ML estimates for known or invented materials (not first-principles results)

Sr₃Al₂HfO₈ [P3̄m1, #164] / ML-r2SCAN / bulk modulus B: 118 GPa
AgHg₂AlTe₄ [I4̄, #82] / ML-r2SCAN+rVV10 / bulk modulus B: 45.9 GPa
Sc₃NiZn₃Ge₂ [P6̄2m, #189] / ML-r2SCAN / bulk modulus B: 105 GPa
La₈As₃NSe₄ [R3̄m, #166] / ML-r2SCAN+rVV10 / bulk modulus B: 77 GPa
MgGa₂SiP₄ [I4̄, #82] / ML-r2SCAN / bulk modulus B: 83 GPa
Rb₂Y₇SiN₇O₃₁ [Pcca, #54] / ML-r2SCAN / bulk modulus B: 53 GPa
Rb₄Ba₃Bi(CO₃)₄SeF₃ [Pmm2, #25] / ML-r2SCAN / bulk modulus B: 36.7 GPa
Nb₂Al₃VSi₆W₂C₄ [Fm3̄m, #225] / ML-r2SCAN / bulk modulus B: 218 GPa